# Learned estimates of DFT results for possibly hypothetical materials (not simulated directly)

According to ML-r2SCAN, FrRb₂Ga₉ (space group I-4m2, no. 119) has a bulk modulus of 39.2 GPa. At the ML-r2SCAN level, GaAl₇N₈ (space group Cm, no. 8) shows an electron effective mass of 0.30 mₑ. According to ML-r2SCAN, RuRh₅Ga₆(100) (space group Immm, no. 71) has a NH₃ adsorption energy (r2SCAN) of -0.91 eV. At the ML-r2SCAN level, the Ga–Ti antisite pair in Ti₅Ga₃N (space group P6₃/mcm, no. 193) (charge: 0) shows a formation energy of a close antisite pair of 2.72 eV.